At the ML-r²SCAN+rVV10 with HSE06 band edges level, Fm-3m Al(100) on Immm Sr2PdO3(001) (remark: this method failed a lab check) shows a p-type barrier height of 1.5 eV.
According to ML-DFT-r2SCAN, La2Pd3ZnAs4 [P-4m2] has a hyperbolic spectral bandwidth Δ(ħω) of 0.00 eV.
At the ML-r²SCAN shifted to the HSE06 gap level, tetragonal Sc2MoO6 [P4_2/mnm] shows an Abbe number V_d of 14.
At the ML-r²SCAN+rVV10 level, AgInTeS [I212121] shows a vibrational contribution to the free energy at 100 K of 15 meV/atom.
At the ML-r²SCAN+rVV10 level, C2/m BiSe2(100) on R-3m KErS2(10-14) shows a shortest interatomic distance across the interface of 2.6 Å.
According to ML-DFT-r2SCAN, YOSe [Cmce] has a Θ_D of 362 K.
At the ML-DFT-r2SCAN level, orthorhombic LaNiO3 [Pnma] shows a Pugh's ratio B/G of 2.2.
At the ML-DFT-HSE06 level, triclinic CaHVO4 [P1] shows a refr. index of 1.8.